According to ML-r2SCAN meta-GGA, Ba2SiAg2Ge3O12 (space group C2/c) has a gap slope with pressure of 6 meV/GPa.

At the ML-r2SCAN meta-GGA level, MgCd3C4O12 (space group R-3) shows a gap slope with pressure of 44 meV/GPa.